ML-r2SCAN predicts that the CuGa2/InGaP2(001) contact has an interface energy per unit area of 0.57 J m⁻².
ML-r2SCAN gives Ge3Ir in No. 14 a compression modulus of 126 GPa.
an ML model of a dielectric-dependent hybrid+SOC gives β-Al0.75In0.25GaO3/β-Al0.75In0.5Ga0.75O3 on β-AlGaO3(−201) (remark: this method failed a lab check) a valence band lineup (β-Al0.75In0.25GaO3 measured from β-Al0.75In0.5Ga0.75O3) of -0.27 eV.
ML-r2SCAN predicts that amorphous Si55Sc24Y16Ti5 oxide (remark: a learned potential made the glass) has a form. energy of -3.25 eV atom⁻¹.
ML-r²SCAN+rVV10 with HSE06 band edges gives a film of Sr3P4(100) on LiCoO2(0001) a valence band lineup (Sr3P4 measured from LiCoO2) of 1.95 eV.
ML-HSE06+SOC gives the junction between InAs0.75Sb0.25 and In0.6875Ga0.3125As0.5625Sb0.4375 on In0.3125Al0.6875Sb(001) (remark: this method failed a lab check) a conduction band lineup (In0.6875Ga0.3125As0.5625Sb0.4375 measured from InAs0.75Sb0.25) of 0.16 eV.
ML-r²SCAN0 predicts that Na3Ca2SbO6 in C2/m has an ε(0) of 9.1.
ML-r²SCAN+rVV10 with HSE06 band edges predicts that the CoAl(110)–rutile-type ZnF2(110) interface has a Schottky barrier height for electrons of 1.40 eV.
ML-r2SCAN gives amorphous Al68Zr18Mo14 oxynitride with 48% N (remark: a learned potential made the glass) a static dielectric constant ε0 of 15.1.
ML-r²SCAN+rVV10 with HSE06 band edges predicts that monolayer PtS2 on Fe(110) (remark: this method failed a lab check) has a Schottky barrier height for electrons of 1.30 eV.
ML-r²SCAN with HSE06's shift gives glassy Ge12Si28Te60 (at.%) (remark: a learned potential made the glass; this method failed a lab check) a predicted Tauc band gap of 0.98 eV.
ML-r2SCAN gives glassy Al2O3–SiO2–La2O3 (31 mol% Al2O3, 59.2 mol% SiO2, 9.9 mol% La2O3) (remark: a learned potential made the glass) a form. energy of -3.13 eV atom⁻¹.